Calculated results with some random noise added

{"formula": "rutile GeO2", "case": "vacant Ge site next to Sb substituting for Ge", "xc": "approximate HSE06", "remark": "v_Ge(-4) may not be converged; v_Ge can rearrange into a lower defect", "binding energy of the -3 complex [eV]": 2.23}
{"formula": "zinc-blende SiGe", "case": "complex of B substituting for Ge and B on the Ge site, an ordered alloy", "xc": "approximate HSE06", "defect-pair binding energy for B_Ge(-1) + B_Ge(-1) → B_Ge–B_Ge(-2) [eV]": -0.83}
{"formula": "alpha-GaN", "case": "complex of Al in place of one Ga atom and a Mn atom occupying a Ga site", "xc": "approximate HSE06", "complex binding energy, Al_Ga(0) + Mn_Ga(0) → Al_Ga–Mn_Ga(0) [eV]": -0.05}
{"formula": "Cu2O", "sg": "Pn-3m", "case": "Zn on the Cu sublattice immediately neighbouring one Cl atom in place of a host O atom", "xc": "approximate HSE06", "remark": "the host may rearrange around Cl_O–Zn_Cu(-1); the host may rearrange around Cl_O(-1)", "energy released by the reaction Cl_O(-1) + Zn_Cu(0) → Cl_O–Zn_Cu(-1) [eV]": 0.93}
{"formula": "crystalline InGaZnO4, with Ga and Zn ordered in rows", "case": "nearest-neighbour pair of a single Li atom replacing Zn and Mg occupying one Zn site", "xc": "approximate HSE06", "binding energy (positive if they attract) (Li_Zn(+1) + Mg_Zn(0) → Li_Zn–Mg_Zn(+1)) [eV]": 0.34}
{"formula": "monoclinic ZrO2", "sg": "P21/c", "case": "Mg_Zr-Nb_Zr pair", "xc": "approximate HSE06", "remark": "the host may rearrange around Mg_Zr–Nb_Zr(+2); the host may rearrange around Mg_Zr(+2)", "binding energy (positive if they attract) (Fermi level at the host's own trapped hole's level) [eV]": -0.05}
{"formula": "h-BN", "case": "Mg on the B sublattice as a nearest neighbour of Mg at a site normally held by B", "xc": "approximate HSE06", "remark": "Mg_B–Mg_B can rearrange into a lower defect", "energy released by the reaction Mg_B(-1) + Mg_B(-1) → Mg_B–Mg_B(-2) [eV]": 0.91}
{"formula": "hexagonal La2O3", "sg": "P-3m1", "case": "Ge substituting for La paired with substitutional Zr on the La sublattice", "xc": "approximate HSE06", "energy gain upon Ge_La(-3) + Zr_La(+1) → Ge_La–Zr_La(-2) [eV]": 0.83}
{"formula": "HfZrO4", "sg": "Pc", "case": "nearest-neighbour pair of La occupying one Zr site and one C atom in place of a host O atom, an ordered alloy", "xc": "approximate HSE06", "charge-conserving binding energy for C_O(-2) + La_Zr(-1) → C_O–La_Zr(-3) [eV]": -1.01}
{"formula": "monoclinic HfO2", "case": "N-on-O substitution and a single S atom replacing O side by side", "xc": "approximate HSE06", "remark": "N_O–S_O(+7) has rearranged away from the named sites; N_O–S_O(+7) may not be converged; the host may rearrange around N_O(+3); a level of N_O–S_O may be missing", "reaction energy gain for N_O(+3) + S_O(+4) → N_O–S_O(+7) [eV]": 1.3}
{"formula": "4H-SiC", "case": "one O atom in place of a host C atom with the Ge_Si substitutional defect as its nearest neighbour", "xc": "approximate HSE06", "binding energy (positive if they attract) (Ge_Si(0) + O_C(+1) → Ge_Si–O_C(+1)) [eV]": 0.07}
{"formula": "α-Al2O3", "case": "complex of carbon substituting for aluminum and an O_i interstitial", "xc": "approximate HSE06", "energy released by the reaction C_Al(+1) + O_i(0) → C_Al–O_i(+1) [eV]": 1.52}
{"formula": "bixbyite Y2O3", "case": "Ge on Y's site next to Zr on Y's site", "xc": "approximate HSE06", "binding energy (positive if they attract) (Ge_Y(-1) + Zr_Y(+1) → Ge_Y–Zr_Y(0)) [eV]": 0.36}
{"formula": "silicon", "case": "Au on Si's site next to interstitial Cr", "xc": "approximate HSE06", "equilibrium binding energy at the valence band's top [eV]": 0.9}
{"formula": "wurtzite AlN", "case": "first-neighbour pair formed by the Mg-on-Al substitution and an empty Al lattice site", "xc": "approximate HSE06", "remark": "Mg_Al–v_Al(-4) may not be converged; Mg_Al–v_Al can rearrange into a lower defect; v_Al can rearrange into a lower defect", "binding energy (Fermi level at the conduction band's bottom) [eV]": -1.35}
{"formula": "β-Si3N4", "case": "substitutional Hf on the Si site and B on the Si sublattice on neighbouring sites", "xc": "approximate HSE06", "charge-neutral pair binding energy [eV]": 0.93}